Estimated by a model fitted to DFT

crystal  theory  remark  work of separation W_sep [J m-2]
P-3m1 PtSe2(0001) on P63/mmc Mo2GaC(0001)  ML-estimated r2SCAN+rVV10  -  2.3
tetragonal SrHCl(001)/orthorhombic PdP₂O₆(010)  ML-estimated r2SCAN+rVV10  -  0.45
Pm-3m NbRh3(100) on Pm-3m HoTl(100)  ML-estimated r2SCAN+rVV10  -  4.54
orthorhombic SrCO₃(001)/hexagonal K₃Sb(0001)  ML-estimated r2SCAN+rVV10  -  0.72
cubic Ir₃Ge₇(110)/face-centered cubic Ni(111)  ML-estimated r2SCAN+rVV10  -  3.36
Pm-3m LaSn3(110) on Fm-3m Cu(100)  ML-estimated r2SCAN+rVV10  -  2.01
Ni(001) on a LaAlO₃(101̄4) (rhombohedral perovskite type) substrate  ML-estimated r2SCAN+rVV10  this method failed a lab check: a work of adhesion's change between two substrates  1.63
R-3m Bi2GeTe4(0001) on F-43m AlSb(111)B  ML-estimated r2SCAN+rVV10  -  0.39
cubic ThN(100)/rhombohedral Ni₃Se₂(101̄1)  ML-estimated r2SCAN+rVV10  -  2.04
Fdd2 Y3Ge5(001) on Cmcm V2B3(010)  ML-estimated r2SCAN+rVV10  -  4.4
P63/mmc Ru(10-10) on I4/mmm NbPd3(101)  ML-estimated r2SCAN+rVV10  -  5.93
Pnma Sb2Se3(100) on Cmcm BaZnOS(010)  ML-estimated r2SCAN+rVV10  -  0.35
Pm-3m TmTl(110) on I4/mmm Y2BiO2(103)  ML-estimated r2SCAN+rVV10  -  1.48
cubic LaCd(111)/rhombohedral NaHF₂(112̄0)  ML-estimated r2SCAN+rVV10  this method failed a lab check: work of separation  0.65
hexagonal Re(101̄0)/hexagonal NbAu₂(101̄0)  ML-estimated r2SCAN+rVV10  -  6.05
fcc Co(111)/cubic ZrRh₃(100)  ML-estimated r2SCAN+rVV10  -  4.3